Surrogate-model predictions for known or invented materials (not calculations)

We ran ML-r2SCAN and HSE06 on sodium lanthanum oxide in I41/amd and found that its static dielectric constant κ is 21.

We ran ML-DFT (r2SCAN) on O26 Pt4 V3 Y7 in R-3 and found that its formation energy per atom is -2.6 eV/atom.

We ran ML-r2SCAN+rVV10 with HSE06 band edges on the Cu3Au(111)/Li3PO4(110) (lithiophosphate structure) interface and found that its n-type Schottky barrier height is 4.9 eV.

When Ti5Si3 on GaP(110) is calculated with ML-r2SCAN with HSE06 band edges (remark: this method failed a lab check), the n-type Schottky barrier height is 1.1 eV.

When the AlP(100) (F-43m)/TiCoSb(110) (F-43m) interface is calculated with ML-r2SCAN+rVV10 with HSE06 band edges, the hole barrier from the film into the substrate is -0.7 eV.

We ran ML-G0W0 with spin-orbit coupling on B2 O6 Si1 Sr1 in R-3 and found that its predicted electronic band gap is 9.1 eV.

We ran ML-hybrid DFT (HSE06) on a (0001)-oriented Ag1 Cr1 O4 Rb1 surface in P31c (from the bulk band edges) and found that its VBM depth below vacuum is 5.9 eV.

When Cr1 O72 W5 Y36 in P-1 is calculated with ML-DFT (r2SCAN), the predicted electronic band gap is 1.2 eV.

We ran ML-r2SCAN+rVV10 on monolayer MoSe2 on Td-WTe2 and found that its unrelaxed work of separation W_sep is 0.3 J/m2.

When Al2 Co6 Si5 Y2 in P2/c is calculated with ML-DFT (r2SCAN), the formation energy per atom is -0.6 eV/atom.

We ran ML-DFT (r2SCAN) on Au4 B4 Ge4 La1 Mg1 in P3m1 and found that its ρ(300 K) is 38 μΩ-cm.

When a neutral vacant hydrogen site in Cu1 H2 N4 O12 in P-1 (hydrogen chemical potential at its upper limit) is calculated with ML-DFT (r2SCAN), the formation enthalpy is 2.5 eV.

When Bi1 Cl1 O2 Sr1 in Cmcm is calculated with ML-r2SCAN+rVV10, the formation energy per atom is -2.3 eV/atom.

When P63/mmc Er(0001) on F-43m GaP(110) is calculated with ML-r2SCAN+rVV10 (remark: this method failed a lab check), the ideal work of separation (W_sep) is 2.6 J/m2.

When Au1 Ga9 Sc7 Zn1 in P21/m is calculated with ML-DFT (r2SCAN), the plasma energy is 2.8 eV.

When amorphous SiSrOx (Si:Sr = 58:42) is calculated with ML-r2SCAN+rVV10 (remark: a learned potential made the glass), the Young's modulus is 63 GPa.

We ran ML-hybrid DFT (HSE06) on the (101) surface of CaZnZrO4 in Imma (from the bulk band edges) and found that its VBM depth below vacuum is 4.9 eV.

We ran ML-hybrid DFT (HSE06) on Mg vacancy in MgMoN2 in P63/mmc (remark: further charges may be stable) and found that its E(0/-) - E_VBM is 0.0 eV.

We ran ML-DFT (r2SCAN) on Np1 Os2 Si2 in I4/mmm and found that its formation energy per atom is -0.6 eV/atom.

When the amorphous SiO2/ZrGa interface is calculated with ML-DFT (r2SCAN) (remark: a learned potential made the glass; this method failed a lab check), the eWF is 4.0 eV.

When ThPdAl3 in I4mm is calculated with ML-DFT (r2SCAN), the incompressibility is 109 GPa.

We ran ML-HSE06 + spin-orbit coupling on Zn0.0625Cd0.9375Te/In0.1875Al0.8125As0.3125Sb0.6875 grown on InAs(001) (remark: this method failed a lab check) and found that its electron barrier from the first layer into the second layer is 0.4 eV.

When the MgTe(10-10) (P63mc)/Cu3NbS4(110) (P-43m) interface, fit 2 is calculated with ML-r2SCAN+rVV10 (remark: this method failed a lab check), the ideal work of separation (W_sep) is 0.7 J/m2.

When Co1 Fe1 N2 S4 Zn4 in R3m is calculated with ML-DFT (r2SCAN), the m_e* is 7 m0.

When the amorphous HfSiO4/crystalline Pb3WN4 interface is calculated with ML-DFT (r2SCAN) (remark: a learned potential made the glass; this method failed a lab check), the eWF is 4.3 eV.

When Al3 Cd2 O6 in P63mc is calculated with ML-hybrid DFT (HSE06), the formation energy per atom is -2.4 eV/atom.

We ran ML-r2SCAN+rVV10 with HSE06 band edges on the CaPdF6(12-32) (R-3)/BaSnO3(100) (Pm-3m) interface and found that its hole barrier from the film into the substrate is -2.2 eV.

When glassy Ga-Si (30 at.% Si, balance Ga) is calculated with an ML model of a learned potential, the mass per unit volume is 4.4 g/cm3.

We ran ML-r2SCAN+U on F1 H1 Ni1 O1 in R3m and found that its m_e* is 0.9 m0.

We ran an ML model of a learned potential on Si0.81La0.14Ta0.05O1.96 glass and found that its mass per unit volume is 3.0 g/cm3.

We ran ML-DFT (r2SCAN) on Be2 Ir1 O4 in I-42d and found that its elastic shear modulus is 90 GPa.

We ran ML-r2SCAN+rVV10 on a (20-1)-oriented C11H8IN3O surface in P-1 and found that its VBM depth below vacuum is 5.5 eV.